These calculated values have been blurred a little, so none is exact.

In the case of Pt interstitial migration in wurtzite BeO (neutral), the upper bound on the migration barrier (in all three dimensions) from approximate r²SCAN is about 1.2 eV.
Within the approximate r²SCAN approximation, the upper bound on the migration barrier (in all three dimensions) for Au migration by the interstitial mechanism in La2O3 (P-3m1, hexagonal, charge +1) takes the value about 1.56 eV.
Checked the approximate r²SCAN upper bound on the migration barrier (within the (0 1 0) plane) for Mg interstitial migration in polar orthorhombic HfO₂ (+2 charge state) and got 3.2 eV.
Within the approximate r²SCAN approximation, the upper bound on the migration barrier (in all three dimensions) for Sn migration by the vacancy mechanism in TaN (P-6m2, WC-type, on Ta's site, paired with a vacancy of Ta) takes the value 3.9 eV.
With the approximate r²SCAN functional, the upper bound on the migration barrier (in all three dimensions) for C interstitial migration in zircon-type ZrSiO₄ (-2 charge state) works out to 1.6 eV.
The approximate r²SCAN data give the upper bound on the migration barrier (in all three dimensions) for Cl migration by the vacancy mechanism in GeO2 (P3121, α-quartz, on O's site, paired with a vacancy of O, charge +3) (remark: The guest and the vacancy have formal charges of one sign, so they may repel, and be kept together only by the definition) as 2.6 eV.
With the approximate r²SCAN functional, the upper bound on the migration barrier (in all three dimensions) for Ga interstitial migration in wurtzite BeO (+3 charge state) works out to about 2.2 eV.
